compound & method & remark & result \\
\hline
β-Ga1.75In0.25O3/β-In0.5Al0.5GaO3 heterojunction on a (001) β-Al0.5Ga1.5O3 substrate & an ML model of a dielectric-dependent hybrid with spin–orbit coupling & this method failed a lab check & barrier height for holes going from β-In0.25Ga1.75O3 to β-Al0.5In0.5GaO3 -0.24 eV \\
Ba0.5Sr0.5Zr0.75Ti0.25O3/LaIn0.5Al0.5O3 heterojunction on a (001) LaAl0.5In0.5O3 substrate & an ML model of a dielectric-dependent hybrid with spin–orbit coupling & this method failed a lab check & barrier height for holes going from Ba0.5Sr0.5Zr0.75Ti0.25O3 to LaAl0.5In0.5O3 -0.09 eV \\
β-Al1.5Ga0.5O3/β-AlIn0.5Ga0.5O3 on β-Al0.25Ga1.75O3(010) & an ML model of a dielectric-dependent hybrid with spin–orbit coupling & this method failed a lab check & barrier height for holes going from β-Al1.5Ga0.5O3 to β-AlIn0.5Ga0.5O3 -0.11 eV \\
SrGeO3/LaGa0.5Al0.5O3 heterojunction on a (001) GdScO3 substrate & an ML model of a dielectric-dependent hybrid with spin–orbit coupling & this method failed a lab check & barrier height for holes going from SrGeO3 to LaAl0.5Ga0.5O3 0.03 eV \\
SrSn0.25Zr0.75O3/Pb0.5Sr0.5ZrO3 heterojunction on a (001) LaScO3 substrate & an ML model of a dielectric-dependent hybrid with spin–orbit coupling & this method failed a lab check & barrier height for holes going from SrZr0.75Sn0.25O3 to Sr0.5Pb0.5ZrO3 -1.44 eV \\
LaLu0.75Al0.25O3/Ba0.5Ca0.5Sn0.75Ti0.25O3 heterojunction on a (001) PbZr0.25Hf0.75O3 substrate & an ML model of a dielectric-dependent hybrid with spin–orbit coupling & this method failed a lab check & barrier height for holes going from LaAl0.25Lu0.75O3 to Ba0.5Ca0.5Sn0.75Ti0.25O3 0.84 eV \\
β-Al0.25Ga1.75O3/β-In0.5Ga1.5O3 on β-Al0.25In0.25Ga1.5O3(010) & an ML model of a dielectric-dependent hybrid with spin–orbit coupling & this method failed a lab check & barrier height for holes going from β-Al0.25Ga1.75O3 to β-In0.5Ga1.5O3 0.01 eV \\
β-Al0.75In0.5Ga0.75O3/β-In0.5Al1.5O3 heterojunction on a (010) β-Ga2O3 substrate & an ML model of a dielectric-dependent hybrid with spin–orbit coupling & this method failed a lab check & barrier height for holes going from β-Al0.75In0.5Ga0.75O3 to β-Al1.5In0.5O3 0.27 eV \\
β-Ga1.75Al0.25O3/β-In0.5Al0.5GaO3 heterojunction on a (−201) β-Al1.5Ga0.5O3 substrate & an ML model of a dielectric-dependent hybrid with spin–orbit coupling & this method failed a lab check & barrier height for holes going from β-Al0.25Ga1.75O3 to β-Al0.5In0.5GaO3 -0.50 eV \\
La0.5Bi0.5Al0.75Sc0.25O3/CaTiO3 heterojunction on a (001) BiAl0.75Sc0.25O3 substrate & an ML model of a dielectric-dependent hybrid with spin–orbit coupling & this method failed a lab check & barrier height for holes going from La0.5Bi0.5Al0.75Sc0.25O3 to CaTiO3 0.47 eV \\
BiInO3/PbTi0.5Ge0.5O3 on SrTiO3(001) & an ML model of a dielectric-dependent hybrid with spin–orbit coupling & this method failed a lab check & barrier height for holes going from BiInO3 to PbTi0.5Ge0.5O3 -0.10 eV \\
KSbO3/BiGaO3 on NdGaO3(001) & an ML model of a dielectric-dependent hybrid with spin–orbit coupling & this method failed a lab check & barrier height for holes going from KSbO3 to BiGaO3 -1.44 eV \\
Ba0.5Sr0.5TiO3/Ba0.5Sr0.5Zr0.25Ti0.75O3 on SrTiO3(001) & an ML model of a dielectric-dependent hybrid with spin–orbit coupling & this method failed a lab check & barrier height for holes going from Ba0.5Sr0.5TiO3 to Ba0.5Sr0.5Zr0.25Ti0.75O3 0.29 eV \\
LaScO3/BaTiO3 heterojunction on a (001) PbHfO3 substrate & an ML model of a dielectric-dependent hybrid with spin–orbit coupling & this method failed a lab check & barrier height for holes going from LaScO3 to BaTiO3 -0.39 eV \\
PbHfO3/PbSn0.25Zr0.75O3 heterojunction on a (001) SrSn0.5Ti0.5O3 substrate & an ML model of a dielectric-dependent hybrid with spin–orbit coupling & this method failed a lab check & barrier height for holes going from PbHfO3 to PbZr0.75Sn0.25O3 0.12 eV \\
β-Ga1.5Al0.5O3/β-In0.5Al0.5GaO3 heterojunction on a (001) β-AlGaO3 substrate & an ML model of a dielectric-dependent hybrid with spin–orbit coupling & this method failed a lab check & barrier height for holes going from β-Al0.5Ga1.5O3 to β-Al0.5In0.5GaO3 -0.31 eV \\